# Output of a DFT surrogate

[ML-DFT-r2SCAN] orthorhombic Sc3RhGa5 (Amm2, #38): predicted band gap = 0.00 eV
[ML-DFT-r2SCAN] orthorhombic copper disulfide (Pnnm, #58): phonon-limited resistivity at 300 K = 20.4 μΩ cm
[ML-DFT-r2SCAN] MoN/BP(001) contact: interface energy = -2.31 J/m²
[ML-r²SCAN+rVV10] glassy aluminum silicon oxynitride (Al0.53Si0.47O1.583N0.101) (remark: a learned potential made the glass): formation energy = -2.93 eV/atom
[an ML model of the study of adsorption in HSE06+D4 (starting from r²SCAN's structures)] orthorhombic Mn11Si8(101) slab (Imma, #74): adsorption energy of S by HSE06+D4 = -2.25 eV
[an ML model of a learned potential] glassy aluminum silicon oxynitride (Al0.59Si0.41O1.24N0.31): density = 2.76 g/cm³
[ML-r²SCAN+rVV10] BaO(100) with a Sb2Te3(0001) overlayer (remark: this method failed a lab check): work of separation = 0.34 J/m²
[ML-DFT-r2SCAN] tetragonal NaMnCoP2 (I-4m2, #119): predicted band gap = 0.00 eV
[ML-r²SCAN with HSE06 band edges] WIr3/InAlAs2(110) contact (remark: this method failed a lab check): electron barrier = 0.40 eV
[ML-DFT-r2SCAN] RhSn/InP(100) contact: interface energy = 0.77 J/m²
[ML-r²SCAN+rVV10 with HSE06 band edges] AcCl3 (P63/m), Hf on Ac's site (remark: further charges may be stable): transition level above valence band (+1/0) = 3.93 eV
[ML-DFT-r2SCAN] amorphous Al55As45 oxynitride with 18% N (remark: a learned potential made the glass): formation energy = -2.28 eV/atom
[ML-DFT-r2SCAN] orthorhombic Ca3Pd2In2 (Cmmm, #65), neutral V_{In}, In-rich chemical potentials: formation energy = 1.47 eV
[ML-DFT-r2SCAN] monoclinic Rh2CuF8 (C2/m, #12): formation energy = -1.74 eV/atom
[ML-r²SCAN+rVV10] PCd2AlO6 (P21/c), (001) surface: surface energy = 1.35 J/m2
[ML-DFT-r2SCAN] Be5Au/c-BN(110) contact: interface energy = 2.53 J/m²
[ML-r²SCAN+D3] glassy Se0.65Te0.25Si0.1 (remark: a learned potential made the glass): predicted gap without tail states = 1.37 eV
[ML-r²SCAN+rVV10] monoclinic Ag2CdGeTeSe3 (Cm, #8): hole mass = 0.56 m_e
[ML-r²SCAN+rVV10] glassy Te0.53Nb0.26Ge0.15Bi0.06O2.1 (remark: a learned potential made the glass): Young's modulus = 55 GPa
[ML-PBEsol+SOC] orthorhombic Y7CoSe5 (Cmc21, #36): phonon-limited resistivity at 300 K = 136 μΩ cm
[ML-DFT-r2SCAN] Ti3Hf on top of a-HfO2 (remark: a learned potential made the glass): unrelaxed work of separation = 4.13 J/m²
[ML-DFT-PBEsol] cubic CuNb4S8 (F-43m, #216): shear modulus = 37.2 GPa
[ML-DFT-HSE06] rhombohedral MoSi2N4 (R3m, #160): electronic permittivity = 6.39
[ML-r²SCAN+D3] glassy Se0.5Sb0.44Ge0.06 (remark: a learned potential made the glass): formation energy = -0.13 eV/atom
[ML-DFT-r2SCAN] monoclinic TlLa2ClO8 (C2/m, #12): mean electron effective mass = 0.76 m_e
[ML-BEEF-vdW, on RPBE's structures] orthorhombic NbMnP(001) slab (Pnma, #62): adsorption energy of H by BEEF-vdW = -0.75 eV
[ML-r²SCAN+rVV10] cubic rubidium telluride(331) slab (Fm-3m, #225), from the bulk band edges: ionization energy = 3.82 eV
[ML-HSE06+SOC] InP/In0.3125Al0.1875Ga0.5As, coherently strained to (001)-oriented InP (remark: this method failed a lab check): hole barrier from the first layer into the second = -0.41 eV
[ML-r²SCAN+rVV10] triclinic NaBiP2Se6 (P-1, #2), temp. 300 K: isotopically pure lattice thermal conductivity = 0.59 W/(m K)
[ML-DFT-r2SCAN] monoclinic Ag3As2O7 (P21/c, #14): predicted band gap = 0.21 eV
[ML-DFT-r2SCAN] monoclinic RbRh3S5(10-2) slab (C2/m, #12): ionization energy = 4.23 eV
[ML-PBEsol+SOC] ScPt3Al2 (P6/mmm): phonon-limited resistivity at 300 K = 17.9 μΩ cm